Estimates from a network trained on simulations for materials that may not exist (not calculations).

Task: estimate the ML-r2SCAN result for amorphous SiO2/HfO2 with an oxide layer of 50% Al and 50% Sn (remark: a learned potential made the glass; this method failed a lab check; the HfO2 is largely crystalline).
Answer: gate threshold voltage shift 0.05 V

Task: estimate the ML-r2SCAN result for amorphous SiO2/HfO2 with a mixed-oxide dipole layer (50% Ag, 50% V) (remark: a learned potential made the glass; this method failed a lab check; the HfO2 is largely crystalline).
Answer: gate threshold voltage shift -0.62 V

Task: estimate the ML-r2SCAN result for a-SiO2/a-HfO2 (Pb oxide layer) (remark: a learned potential made the glass; this method failed a lab check; the HfO2 is largely crystalline).
Answer: gate threshold voltage shift -0.91 V

Q: What does ML-r2SCAN give for amorphous SiO2/HfO2 with an oxide layer of 50% Lu and 50% Th (remark: a learned potential made the glass; this method failed a lab check; the HfO2 is largely crystalline)?
A: The gate threshold voltage shift is -0.29 V.